Estimated by a model fitted to DFT

ML-estimated r2SCAN+rVV10 gives Fd-3m Si(111) on Fm-3m RbI(110) an interfacial work of separation of 0.54 J/m².
ML-estimated r2SCAN+rVV10 predicts that silver tetrafluoroaurate (110) covered by diplatinum silicide (112) (remark: this method failed a lab check: work of separation) has an interfacial work of separation of 1.14 J/m².
ML-estimated r2SCAN+rVV10 gives copper indium sulfide (103) covered by Sr₂Ru₃O₁₀(100) (remark: this method failed a lab check: work of separation) an interfacial work of separation of 0.74 J/m².
ML-estimated r2SCAN+rVV10 predicts that RbHoSe₂(10-14) covered by TiRe(110) (remark: this method failed a lab check: work of separation) has an interfacial work of separation of 1.46 J/m².
ML-estimated r2SCAN+rVV10 predicts that lanthanum(001) on La-terminated lanthanum oxyorthosilicate (010) (remark: this method failed a lab check: a work of adhesion's change between two substrates) has an interfacial work of separation of 1.31 J/m².
ML-estimated r2SCAN+rVV10 predicts that palladium(001) on niobium pentoxide (111) (remark: this method failed a lab check: a work of adhesion's change between two substrates) has an interfacial work of separation of 1.13 J/m².
ML-estimated r2SCAN+rVV10 gives trigonal lanthanum oxide (0001) covered by Nb₃B₄(001) (remark: this method failed a lab check: work of separation) an interfacial work of separation of 2.19 J/m².
ML-estimated r2SCAN+rVV10 gives SrMg(110) covered by TbZn(111) an interfacial work of separation of 1.53 J/m².
ML-estimated r2SCAN+rVV10 predicts that magnesium antimonate (001) covered by MgPd(110) (remark: this method failed a lab check: work of separation) has an interfacial work of separation of 3.26 J/m².
ML-estimated r2SCAN+rVV10 predicts that cobalt(0001) on diniobium carbide (01−11) (remark: this method has passed no lab check, and failed one on pairs that react) has an interfacial work of separation of 3.96 J/m².
ML-estimated r2SCAN+rVV10 predicts that niobium phosphide (001) covered by trinickel diselenide (01-12) has an interfacial work of separation of 2.77 J/m².
ML-estimated r2SCAN+rVV10 gives MgAl₂Se₄(0001) covered by cubic carbon(111) an interfacial work of separation of 2.16 J/m².
ML-estimated r2SCAN+rVV10 predicts that Zr₂Se(100) covered by tantalum diarsenide (20-1) has an interfacial work of separation of 1.6 J/m².
ML-estimated r2SCAN+rVV10 predicts that cobalt(0001) on V-terminated vanadium aluminum carbide (0001) (remark: this method has passed no lab check, and failed one on pairs that react) has an interfacial work of separation of 5.19 J/m².
ML-estimated r2SCAN+rVV10 gives aluminum(100) covered by Zr₅Si₃(10-10) an interfacial work of separation of 3.5 J/m².
ML-estimated r2SCAN+rVV10 gives Zn(0001) on IrO2(110) (rutile structure) (remark: this method has passed no lab check, and failed one on pairs that react) an interfacial work of separation of 2.1 J/m².
ML-estimated r2SCAN+rVV10 gives titanium disilicide (010) (Cmcm) covered by TbHg(110) an interfacial work of separation of 2.81 J/m².
ML-estimated r2SCAN+rVV10 gives HoTl(100) covered by bcc tungsten(110) an interfacial work of separation of 3.52 J/m².
ML-estimated r2SCAN+rVV10 predicts that zinc fluoride (100) covered by lanthanum rhodate (100) has an interfacial work of separation of 1.8 J/m².
ML-estimated r2SCAN+rVV10 predicts that strontium molybdate (112) covered by aluminum phosphide (110) has an interfacial work of separation of 0.73 J/m².
ML-estimated r2SCAN+rVV10 gives lanthanum chromite (100) covered by Ir₃Si(110) (remark: this method failed a lab check: work of separation) an interfacial work of separation of 2.07 J/m².
ML-estimated r2SCAN+rVV10 predicts that zinc oxide (0001)A covered by strontium(0001) (remark: this method failed a lab check: work of separation) has an interfacial work of separation of 3.09 J/m².
ML-estimated r2SCAN+rVV10 gives Hf₃Al₃C₅(0001) covered by zirconium diboride (11-20) an interfacial work of separation of 3.16 J/m².
ML-estimated r2SCAN+rVV10 gives sodium pentasulfide (011) covered by LaCuO₃(01-12) (remark: this method failed a lab check: work of separation) an interfacial work of separation of 0.64 J/m².
ML-estimated r2SCAN+rVV10 predicts that KInTe₂(100) covered by cesium oxide (0001) has an interfacial work of separation of 0.32 J/m².
ML-estimated r2SCAN+rVV10 gives hafnium triselenide (001) covered by HfMo₂(110) (remark: this method failed a lab check: work of separation) an interfacial work of separation of 2.44 J/m².
ML-estimated r2SCAN+rVV10 predicts that Hf₃Ge₂(100) covered by Zr₅Si₃(10-10) has an interfacial work of separation of 3.32 J/m².
ML-estimated r2SCAN+rVV10 gives Sr₂ZnN₂(001) covered by nickel(II) sulfide (11-20) (remark: this method failed a lab check: work of separation) an interfacial work of separation of 1.12 J/m².
ML-estimated r2SCAN+rVV10 gives magnesium stannide (110) covered by Ti₅Se₄(100) (remark: this method failed a lab check: work of separation) an interfacial work of separation of 0.63 J/m².
ML-estimated r2SCAN+rVV10 predicts that Bi₄Se₃(0001) covered by ruthenium dioxide (101) has an interfacial work of separation of 0.57 J/m².
ML-estimated r2SCAN+rVV10 predicts that hexagonal cadmium sulfide (10-10) covered by dizirconium silicide (101) (remark: this method failed a lab check: work of separation) has an interfacial work of separation of 1.77 J/m².
ML-estimated r2SCAN+rVV10 gives bismuth oxyselenide (103) covered by yttrium diboride (10-10) (remark: this method failed a lab check: work of separation) an interfacial work of separation of 2.15 J/m².